ML-HSE06+D3 gives Ca2ZnAs2 (space group Cmc21) a predicted band gap of 1.5 eV.

ML-DFT-HSE06 predicts that Mg16Ag8GaB7O32 (space group C2) has a predicted band gap of 2.8 eV.